| compound | symmetry | functional | refr. index |
|---|---|---|---|
| LaV₄O₈ | C2/m | ML-HSE06 hybrid DFT | 2.25 |
| ordered Zn₀.₂₅Cd₀.₇₅Te | P4̄3m | ML-r2SCAN meta-GGA | 2.76 |